Output of a DFT surrogate (not simulated directly)

Pd5Mo4Al (C2/m) by ML-r2SCAN+rVV10 => E 250 GPa
triclinic C12H8F6O2 (P-1) by ML-r2SCAN with spin–orbit coupling => r²SCAN energy gap with spin-orbit interaction 3.44 eV
monoclinic Sr4CuAu2 (Cm) by ML-DFT-r2SCAN => minimum plasma frequency 2.06 eV
rhombohedral Hf2MoNb3 (R-3m) by ML-DFT-r2SCAN => C12 134 GPa
cubic In2Ir6B (Fm-3m) by ML-DFT-r2SCAN => bulk-to-shear modulus ratio 2.27
orthorhombic InS(100)/cubic Ca3BiN(100) interface by ML-r2SCAN+rVV10 => interface dipole Δ 2.96 eV
Y2SeF4 (R-3m) by ML-DFT-r2SCAN => electron mass parallel to the c-axis 1.12 m_e
trigonal Sr3Ti9Os2Pt3 (P-3) by ML-DFT-r2SCAN => product of resistivity and electron mean free path along the most favourable axis 20.7 ×10⁻¹⁶ Ω m²
Tl(0001) in contact with CaZrO3(001) by ML-r2SCAN+rVV10 (remark: this method failed a lab check) => interfacial work of adhesion (bounded above by 2γ of the metal) 0.56 J/m2
cubic TaMnCoAl (F-43m) by ML-DFT-HSE06 => estimated band gap with SOC 1.25 eV
C2/c Ta2O5(100) on Cmcm InPO4(112) by ML-r2SCAN+rVV10 => interface dipole Δ -0.19 eV
Rb3CaSn2Br9 (Pnma), interstitial H by ML-r2SCAN+rVV10, against HSE06's band edges => depth of the defect's deepest level from the nearer band edge 1.37 eV
monoclinic Rh(NH3)3F3 (P21/c) by ML-r2SCAN+U+rVV10 => density-of-states mass of conduction electrons 5.6 m_e
tetragonal Na2CdSiS4 (I-42m) by ML-r2SCAN shifted to the HSE06 gap => photon energy hν at the 1 per micron onset of direct absorption 4.01 eV
trigonal VNbCLu2 (P3m1) by ML-r2SCAN+rVV10 => energy width ΔE of the hyperbolic window 0.000 eV
monoclinic Li2Gd2O(BO3)2 (P21/c) by ML-r2SCAN shifted to the HSE06 gap => Abbe number 61.6
cubic AlTe (Fm-3m) by ML-r2SCAN+rVV10 => C11 105 GPa
trigonal Ti6MnAl2Ga4Ni2Au2 (P3m1) by ML-DFT-r2SCAN => ρλ 51.0 ×10⁻¹⁶ Ω m²
La3Rh2Si4 (C2/m) by ML-DFT-r2SCAN => energy of the lowest plasmon mode 14.1 eV
Mn2Be10As9 (P-6m2) by ML-DFT-r2SCAN => largest principal plasma frequency 2.51 eV
CsK2RbU2Cl12 (P312) by ML-r2SCAN+U => density-of-states mass of conduction electrons 16.1 m_e
monoclinic AuMg5S6 (C2/m) by ML-DFT-r2SCAN => C44 42.6 GPa
trigonal YAl4B28 (P3m1) by ML-DFT-r2SCAN => reflectivity for light of wavelength 650 nm 24.7 %
L-Mg2NF(001)/tetragonal Pb2ZrTiO6(110) [perovskite (100)] interface by ML-r2SCAN+rVV10 => minimum distance across the interface d_min 1.99 Å
triclinic Ca2VN3 (P-1), calculated at 300 K by ML-DFT-r2SCAN => tunnelling contribution as a percentage of thermal conductivity 14.6
MgZrPt (P-62m) by ML-DFT-r2SCAN => energy of the lowest plasmon mode 13.4 eV
cubic ErMoF6 (Fm-3m) by ML-r2SCAN+U shifted to the HSE06 gap => RI (long-wavelength limit) 1.449
SrYMn6Zn2Ni4 (P-3m1) by ML-DFT-r2SCAN => abs. cross section per particle volume (small sphere in water, 700–1350 nm) 5.49 μm²/μm³
monoclinic Ba2HfTiGe2O10 (C2/c) by ML-DFT-HSE06 => normal-incidence reflectivity from ε∞ 0.100
tetragonal CsGe2Rh2S3 (I41/amd) by ML-DFT-HSE06 => estimated band gap with SOC 0.08 eV
orthorhombic Ca2ZrO4 (Fddd) by ML-DFT-r2SCAN => band strength A of the most intense IR absorption 1139 km/mol
Ti4VPd (P4/mmm) by ML-DFT-r2SCAN => DOS(EF) 0.94 per eV per atom